These notes report only estimates from a machine-learned model of what the named methods would give, not calculations or measurements. Some random noise has been added.

When Mo8P5 (relaxed from COD 1527600) on Ge(001) with interstitial S at the interface (remark: an idealized interface) is treated with ML-estimated r2SCAN, the interface segregation energy (referenced to the dopant inside the semiconductor, negative if the best interface site attracts it) is -3.2 eV.
Checked the ML-estimated r2SCAN relaxed interfacial work of separation for an interface holding 3/4 ML of N between TiAl(101) and Ti-ended 211 MAX-type Ti2SnC(0001) (remark: not checked against measurements) and got about 4.5 J/m².
For Hf at a site normally held by In adjacent to As substituting for In in In2O3 (Ia-3) (remark: all defects neutral), the defect-defect binding energy expected from ML-estimated HSE06 is 0.1 eV.
Note on Ag(001) on Si-ended V3Si(111) (A15 structure) with 9.7e14 Cr atoms per square centimetre where the two meet (remark: not checked against measurements): relaxed work of separation (impurity left on the energetically preferred surface) with ML-estimated r2SCAN is 1.9 J/m2.
According to ML-estimated HSE06, the binding energy (energy released when two neutral defects form a neutral pair) for an extra Ru atom between lattice sites in the first coordination shell of C substituting for Ge in SiGe equals 0.5 eV.
Next is the nearest-neighbour pair of Na on the Ge sublattice and a single Ta interstitial in Ge (Fd-3m), where ML-estimated HSE06 puts the neutral-pair binding energy at 2.4 eV.
With exchange and correlation described by ML-estimated r2SCAN, the segregation energy (best interface site versus semiconductor bulk, negative values favour pile-up) for Cl at an interstitial site at the interface of SiGe(001) with an overlayer of Eu (remark: an idealized interface) is -7.16 eV.
Based on ML-estimated r2SCAN, the minimum segregation energy (interface minus semiconductor interior, at the most favourable site) for the Ag3Sn/Si(001) interface with substitutional C (remark: an idealized interface) is estimated at -0.58 eV.
